Estimates for ideal, clean interfaces

1. cubic Mg2Sn(111) with a perovskite CaSnO3(010) overlayer: ML-predicted r2SCAN+rVV10 work of separation 2.19 J m⁻²
2. cubic MgTe2(100) with an AuCu3-type TmIn3(100) overlayer: ML-predicted r2SCAN+rVV10 (remark: this method failed a lab check: work of separation) work of separation 1.41 J m⁻²